Approximate values from a learned model for materials that may not exist:

Formula & Theory & Remark & Estimated Eg including tail states [eV] \\
\hline
melt-quenched amorphous La-Si-O-N (cation ratio La:Si = 68:32, N/(N+O) = 0.24) & ML-HSE06 & a learned potential made the glass & 3.97 \\
melt-quenched amorphous Si0.52Ta0.48Ox & ML-HSE06 & a learned potential made the glass & 5.10 \\
melt-quenched amorphous Al0.64Si0.21Y0.15Ox & ML-r2SCAN & a learned potential made the glass & 4.39 \\
melt-quenched amorphous Si-Sr-La-O-N (cation ratio Si:Sr:La = 53:43:4, N/(N+O) = 0.36) & ML-r2SCAN & a learned potential made the glass & 2.93 \\